Surrogate-model predictions for possibly hypothetical materials (not simulated directly).

At the ML-r2SCAN meta-GGA level, orthorhombic Sc4NiSi8 (No. 25) shows a formation enthalpy of -0.6 eV atom⁻¹.